Estimates for ideal, clean interfaces

Task: estimate the surrogate r2SCAN+rVV10 result for a CdSe(100) (F4̄3m)/NaCl(100) (Fm3̄m) junction.
Answer: ideal work of separation (W_sep) 0.26 J/m^2